Estimated by a model fitted to DFT

Formula, Method, Remark, Work of separation [J/m²]
hexagonal SrIn2P2 (0001)/cubic K2SnCl6 (110) interface, ML-estimated r2SCAN+rVV10, -, 0.91
P4/mmm TaRu(110) on Fm-3m Ir2P(110), ML-estimated r2SCAN+rVV10, -, 5.13
hexagonal BaAg5 (10-10)/orthorhombic MgB7 (011) interface, ML-estimated r2SCAN+rVV10, this method failed a lab check: work of separation, 2.12
Im-3m Nb(100) on I4/mmm Pt2Si(101), ML-estimated r2SCAN+rVV10, -, 4.12